These calculated values have been blurred a little, so none is exact.

With the approximate r2SCAN+rVV10 with HSE06 band edges functional, the barrier height Φ_Bn for Ru(0001) on SrMoO4(112) (scheelite structure) works out to about 1.6 eV.
Going by approximate r2SCAN with HSE06 band edges, the barrier height Φ_Bn for Sc on ZnSe(001) (remark: this method failed a lab check: a barrier's change between two contacts on one III–V crystal; this method failed a lab check: a barrier's change between two nitrides or other such compounds on Si or Ge) should be 0.9 eV.
The barrier height Φ_Bn that approximate r2SCAN with HSE06 band edges assigns to an Yb3Si5/N-terminated diamond(110) stack (remark: this method failed its lab check) is about 1.69 eV.
Approximate r2SCAN+rVV10 with HSE06 band edges barrier height Φ_Bn for a Bi2Ru2O7(111) contact on LaOF(101) (remark: this method failed a lab check: a barrier's change between two metals on one substrate): about 4.07 eV.
Next is CuAu(101) on PbF2(111) (fluorite structure), where approximate r2SCAN+rVV10 with HSE06 band edges puts the barrier height Φ_Bn at 2.71 eV.
System: a-ZrO2 deposited on Ge7Sn (remark: a learned potential made the glass; this method failed its lab check); functional: approximate r2SCAN with hybrid band edges; conduction band discontinuity ΔE_c (positive if higher in ZrO2): about 2.4 eV.
In the approximate r2SCAN+rVV10 with HSE06 band edges description of a Sr2Nb5O9(001) contact on cubic CdS(100) (remark: this method failed a lab check: a barrier's change between two metals on one substrate), the barrier height Φ_Bn is 0.20 eV.
For an AuSn(10-10) contact on SrIn2P2(0001) (remark: this method failed a lab check: a barrier's change between two metals on one substrate), the barrier height Φ_Bn at the approximate r2SCAN+rVV10 with HSE06 band edges level of theory is about 0.56 eV.
